According to ML-r2SCAN, Mg8S15Sr5Te10Zn12 (#3) has an E_f of -1.27 eV atom⁻¹. According to ML-r²SCAN+rVV10, a-Te0.7Si0.21Al0.09Ox (remark: a learned potential made the glass) has an E of 49.9 GPa. At the ML-r²SCAN+rVV10 with HSE06 band edges level, PbZrO3(011) [Pbam] contacted by TbHg(100) [Pm-3m] (remark: this method failed a lab check; 4f levels left out) shows a Schottky barrier Φn of 0.39 eV. According to ML-r²SCAN+rVV10, a-Mg0.62La0.38Ox (remark: a learned potential made the glass) has an E of 97 GPa. At the ML-r2SCAN level, Sr3CaP8O24 (C2/c) shows an estimated electronic band gap of 6.30 eV. At the ML-r²SCAN+rVV10 level, amorphous silicon barium boron oxynitride (Si0.82Ba0.12B0.06O0.489N0.908) (remark: a learned potential made the glass) shows an E of 134 GPa. At the ML-r²SCAN+rVV10 level, YAl3(BO3)4 (R32) shows an E_f of -3.14 eV atom⁻¹. According to ML-r2SCAN, BaO2PRbS2 (01-1) (#1) has an ionisation energy of 4.89 eV. At the ML-r2SCAN level, GaTa (010) (#65) shows an adsorption energy E_ads of O at the r2SCAN level of -0.72 eV. At the ML-r²SCAN+U and HSE06 level, SmCrO4 (samarium chromate(V)) (#98) shows an ε∞ of 4.04. According to ML-r2SCAN, MgMn2Si (#194) has a plasma energy ħω_p of 3.01 eV. According to ML-r²SCAN+rVV10 with HSE06 band edges, PdSe2(001) [Pbca] grown on SiO2(110) [I-42d] has an Ev(PdSe2) - Ev(SiO2) of 3.96 eV. At the ML-r2SCAN level, Ag4Ge3Li2Mg3S12 (#5) shows an electronic contribution to the dielectric constant from r2SCAN of 5.19. According to ML-r²SCAN with HSE06 band edges, NiP on 6H-SiC(000-1) (remark: this method failed a lab check) has a Schottky barrier Φn of 1.02 eV. According to ML-r²SCAN+rVV10, a-Sn0.74Ga0.12Si0.08Zn0.06Ox (remark: a learned potential made the glass) has a density ρ of 6.09 g/cm³. At the ML-r²SCAN on a learned potential's paths level, C vacancy hopping in HfC (hafnium monocarbide) (#225) (path: the easiest) shows a migration energy of 4.73 eV.